Machine-learning estimates, not calculations

alpha-Al2O3 (R-3c), Hf on Al's site next to interstitial N
functional: ML-estimated HSE
remark: shallow levels aren't counted
transition level above valence band (-1/-2): 7.62 eV

polar orthorhombic hafnium dioxide (Pca21), Lu atom occupying a Hf lattice site adjacent to an Al atom occupying a Hf lattice site
functional: surrogate HSE
remark: shallow levels aren't counted
transition level above valence band (+1/0): 0.5 eV

baddeleyite (zirconium oxide), Fe atom occupying a Zr lattice site adjacent to a C atom occupying a Zr lattice site
functional: surrogate HSE
remark: shallow levels aren't counted
transition level above valence band (+1/0): 0.99 eV

alpha-quartz silicon(IV) oxide, O-site vacancy adjacent to a Nb atom occupying a Si lattice site
functional: ML-HSE
remark: shallow levels aren't counted
transition level above valence band (+3/+1): 1.67 eV

elemental silicon, substitutional S atom adjacent to a substitutional Ag atom
functional: ML-predicted HSE
remark: shallow levels aren't counted
transition level above valence band (+2/+1): 0.02 eV

4H-carborundum (P63mc), P atom occupying a Si lattice site adjacent to a Ga atom occupying a C lattice site
functional: ML-predicted HSE
remark: shallow levels aren't counted
transition level above valence band (+1/0): 0.72 eV